Q: What does ML-GGA-PBEsol give for MnGa4Co5Ge (P-421m)?
A: The G is 80 GPa.

Q: What does ML-r²SCAN+U give for LuScBiTe2RhO12 (I-4m2)?
A: The electron band mass is 0.75 m₀.

Task: estimate the ML model of the study of adsorption in HSE06 (starting from r²SCAN+rVV10's structures) result for a Ru4AlSi3(212) slab (P4/mmm).
Answer: O adsorption energy (HSE06) -0.11 eV

Q: What does ML-r²SCAN and HSE06 give for NbFeCuF9 (R-3)?
A: The static dielectric constant κ is 9.0.

Task: estimate the ML-r²SCAN result for Mo59W29Fe12 metallic glass (remark: a learned potential made the glass; the modulus is about 15% above a fully relaxed glass's).
Answer: Young's modulus 179 GPa

Q: What does ML-r²SCAN+rVV10 give for a-SiO2-TeO2-ZrO2 (molar ratio 54:36:10) (remark: a learned potential made the glass)?
A: The Young's modulus is 57 GPa.

Q: What does ML-r²SCAN give for a Rh5Hf8(100) slab (P-1)?
A: The workfunction is 3.76 eV.

Q: What does ML-r²SCAN give for amorphous Si63Nb16Te21 (remark: a learned potential made the glass)?
A: The static k value is 16.6.

Q: What does ML-r²SCAN+rVV10 give for F-43m ZnTe(111)A on P213 RuGe(100) (remark: this method failed a lab check)?
A: The work of separation is 1.63 J/m^2.

Q: What does ML-r²SCAN give for the amorphous SiO2/HfO2 interface modified by an oxide layer of 50 at.% Be and 50 at.% Ga on a cation basis (remark: a learned potential made the glass; this method failed a lab check; the HfO2 is largely crystalline)?
A: The threshold voltage shift is 0.127 V.

Q: What does ML-r²SCAN give for a dilute Nb solute in Pd (Fm-3m)?
A: The impurity solution energy relative to its pure element is -2.61 eV.

Task: estimate the ML-r²SCAN+rVV10 with HSE06 band edges result for 1L gallium selenide/nickel ditelluride (remark: this method failed a lab check).
Answer: φ_Bn 1.18 eV